Approximate values from a learned model for possibly hypothetical materials (not calculations):

We ran ML-DFT-r2SCAN on the (110) surface of Sr3Ca2Ni5O10 (Pc) and found that its ionization potential (IP) is 3.46 eV.